A fitted model's guesses for possibly hypothetical materials (not first-principles results).

At the ML-r²SCAN+U+rVV10 and HSE06 level, trigonal calcium chloride [P-3m1] shows an electronic part of the relative permittivity (εel) of 2.67.